These calculated values have been blurred a little, so none is exact

Calculations on N on O's site next to N on O's site in InGaZnO4 in P2/m (an ordered alloy) with approximate HSE06 hybrid DFT (remark: N_O–N_O(+4) can rearrange into a lower defect; N_O–N_O(+4) may not be converged; N_O(+4) may not be converged) yield a binding energy (positive if they attract) (N_O(0) + N_O(+4) → N_O–N_O(+4)) of 2.99 eV.

Calculations on a pair made of barium incorporated on the hafnium sublattice and yttrium incorporated on the hafnium sublattice in m-hafnium(IV) oxide with approximate HSE06 hybrid DFT yield a binding energy (positive if they attract) (Ba_Hf(-2) + Y_Hf(-1) → Ba_Hf–Y_Hf(-3)) of -0.26 eV.

With approximate HSE06 hybrid DFT, we obtain for In on Ga's site next to a vacancy of Ga in zinc-blende GaAs in F-43m (remark: In_Ga–v_Ga can rearrange into a lower defect; v_Ga can rearrange into a lower defect) a binding energy (positive if they attract) (between neutral defects) of -0.29 eV.

Calculations on a pair made of fluorine incorporated on the oxygen sublattice and hafnium incorporated on the gallium sublattice in β-gallium sesquioxide in C2/m with approximate HSE06 hybrid DFT yield a binding energy (positive if they attract) (Fermi level at mid-gap) of -0.74 eV.

With approximate HSE06 hybrid DFT, we obtain for a pair made of nitrogen incorporated on the oxygen sublattice and zinc incorporated on the aluminum sublattice in sapphire (aluminum(III) oxide) a transition level above valence band (0/-1) of 2.56 eV.

Calculations on an oxygen vacancy in monoclinic ordered Hf₀.₅Zr₀.₅O₂ in Pc (chemically ordered alloy) with approximate HSE06 hybrid DFT yield a transition level above valence band (+2/+1) of 3.73 eV.

Calculations on a pair made of carbon incorporated on the oxygen sublattice and fluorine incorporated on the oxygen sublattice in bixbyite diindium trioxide with approximate HSE06 hybrid DFT yield a transition level above valence band (+3/+1) of 2.05 eV.

With approximate HSE06 hybrid DFT, we obtain for a pair made of calcium incorporated on the zirconium sublattice and tantalum incorporated on the zirconium sublattice in baddeleyite (zirconium(IV) oxide) (remark: the host may rearrange around Ca_Zr(0)) a binding energy (positive if they attract) (between neutral defects) of 3.14 eV.

With approximate HSE06 hybrid DFT, we obtain for a pair made of molybdenum incorporated on the tungsten sublattice and hydrogen at an interstitial site in 2H-tungsten(IV) sulfide a transition level above valence band (+1/0) of 1 eV.

With approximate HSE06 hybrid DFT, we obtain for a pair made of a substitutional sulfur dopant and a substitutional tin dopant in cubic carbon (C) in Fd3̄m a binding energy (positive if they attract) (S_C(+1) + Sn_C(0) → S_C–Sn_C(+1)) of -0.74 eV.

Calculations on a pair made of gallium incorporated on the silicon sublattice and nitrogen incorporated on the carbon sublattice in 4H-carborundum with approximate HSE06 hybrid DFT yield a binding energy (positive if they attract) (between neutral defects) of 3.85 eV.

With approximate HSE06 hybrid DFT, we obtain for a pair made of a substitutional indium dopant and a substitutional zinc dopant in diamond cubic elemental silicon in Fd3̄m a transition level above valence band (0/-1) of 0.02 eV.